crystal & space group & system & functional & remark & result \\
\hline
Si$_{1-x}$Ge$_{x}$ (x = 0.84375)/Si$_{1-x}$Ge$_{x}$ (x = 0.0625) interface, pseudomorphic on Zn$_{0.625}$Cd$_{0.375}$Se(001) & - & - & ML-HSE06 with spin–orbit coupling & this method failed a lab check & electron barrier from the first layer into the second -0.53 eV \\
triclinic Se$_{18}$H$_{13}$Br$_{2}$BO$_{2}$ & No. 2 & - & ML-r2SCAN+rVV10 & - & hole mass 4.4 m_e \\
hexagonal K$_{3}$BaY$_{5}$Si$_{10}$ & No. 191 & - & ML-r2SCAN & - & estimated band gap 0.00 eV \\
cubic Ca & No. 229 & dilute limit of Ba doping & ML-r2SCAN & - & heat of solution from its element 0.68 eV \\
AlN(000-1) covered by PdSn & - & - & ML-r2SCAN & - & interface energy 2.18 J/m² \\
monoclinic TlGdBeF$_{6}$ & No. 11 & - & ML-r2SCAN & - & formation energy -3.61 eV/atom \\
tetragonal MnNi$_{6}$Ge & No. 123 & (1 0 0)-oriented surface & ML-r2SCAN & - & work function 4.56 eV \\
In$_{x}$Al$_{1-x}$As (x = 0.75)/In$_{0.3125}$Al$_{0.375}$Ga$_{0.3125}$As interface, pseudomorphic on InP(001) & - & - & ML-HSE06 with spin–orbit coupling & this method failed a lab check & hole barrier from the first layer into the second 0.06 eV \\
hexagonal NaY$_{2}$In$_{7}$C$_{7}$ & No. 187 & - & ML-r2SCAN & - & estimated band gap 0.00 eV \\
monoclinic Cs$_{2}$AlP$_{3}$O$_{10}$ & No. 14 & - & ML-r2SCAN & - & mean electron effective mass 0.50 m_e \\
cubic ScNiIrSi & No. 216 & - & ML-r2SCAN & - & bulk modulus 195 GPa \\
amorphous Ga-Sb-Te (29 at.% Sb and 29 at.% Te, balance Ga) & - & - & ML-r2SCAN+D3 & a learned potential made the glass & formation energy -0.18 eV/atom \\